Formula  Symmetry  Case  Theory  Remark  ΔH$_f$ (E$_F$ = E$_{VBM}$ + E$_g$/2) [eV]
Ir$_2$Si$_2$O$_7$  C2/c  $\mathrm{V_{Si}}$, in the growth that favours it most  ML-r2SCAN with HSE06 band edges  further charges may be stable  2.47
BaLaAuSeS$_2$  Cmcm  $\mathrm{F_{S}}$, in the growth that favours it most  ML-r2SCAN+rVV10 with HSE06 band edges  further charges may be stable  1.93
Mg$_2$TeSe  P3m1  $\mathrm{Al_{Mg}}$, in the growth that favours it most  ML-r2SCAN+rVV10 with HSE06 band edges  further charges may be stable  -0.18
zinc metaphosphate  P3$_2$21  $\mathrm{Zn_{i}}$, in the growth that favours it most  ML-r2SCAN with HSE06 band edges  further charges may be stable  1.86